Machine-learning estimates, not calculations

At the ML-r²SCAN+rVV10 level, L12 ThRh$_{3}$ (111) on top of trigonal HfS$_{2}$ (0001) (remark: this method failed a lab check: work of separation) shows an ideal work of separation of 1.34 J m-2.